Predictions of a model fitted to DFT for known or invented materials:

- Tb2Tc3Al(01-15) (R-3m, No. 166): ML-RPBE ΔE_ads(OH) at the RPBE level -1.46 eV
- La2Ga3Al2(061) (Cmcm, No. 63): ML-DFT-r2SCAN *H2O adsorption energy ΔE from r2SCAN -0.75 eV
- La12ThAl3N6(103) (P4/mmm, No. 123): ML-RPBE RPBE ΔE_ads(*O) -2.85 eV
- Th2Ni4CuGe3(112) (P-4m2, No. 115): ML-RPBE RPBE ΔE_ads(*H) -0.56 eV
- Nb3Ir5(103) (P4/mmm, No. 123): ML-DFT-r2SCAN r²SCAN adsorption energy of H -0.92 eV
- YZn12(0001) (P6_3/m, No. 176): ML-RPBE RPBE ΔE_ads(*N) -0.19 eV
- Y4Hf3Zn3Ga2N12(110) (Pmn2_1, No. 31): ML-RPBE ΔE_ads(HCOO) at the RPBE level -1.84 eV
- Zn2FeCaS4(010) (Pmn2_1, No. 31): an ML model of the study of adsorption in HSE06 (starting from r²SCAN's structures) hydrogen adsorption energy calculated with the HSE06 hybrid functional 0.90 eV
- Ti6MnGe(011) (P2_1/m, No. 11): ML-DFT-r2SCAN *CO adsorption energy ΔE from r2SCAN -3.30 eV
- Y6NS5(001) (C2/m, No. 12): an ML model of the study of adsorption in HSE06+D4 (starting from r²SCAN's structures) chlorine adsorption energy E_ads at the HSE06-D4 level -3.32 eV
- NiHfMo3O12 (P213), (100) surface: an ML model of the study of adsorption in HSE06 (starting from r²SCAN's structures) ΔE_ads(CO) at the HSE06 level -0.62 eV
- ZrNbB2(001) (Amm2, No. 38): ML-RPBE ΔE_ads(CO) at the RPBE level -3.03 eV